InYS₂ in R3m
functional: ML-r2SCAN+rVV10
stiffness matrix element C44: 19.3 GPa

Ni2O4(PO4) in P212121
functional: ML-r2SCAN+U
stiffness matrix element C44: 26.7 GPa